Estimates from a network trained on simulations for real and hypothetical materials

Within ML-r2SCAN+rVV10, Mn$_{3}$Sn$_{2}$Te$_{5}$ (No. 12) is found to have a r2SCAN-BTE orientationally averaged lattice thermal conductivity at 300 K in the isotopically pure limit of 0.98 W/(m K).